formula & symmetry & theory & optical permittivity ε_opt \\
\hline
Al3TlS5 & P1 & ML-r2SCAN and HSE06 & 4.67 \\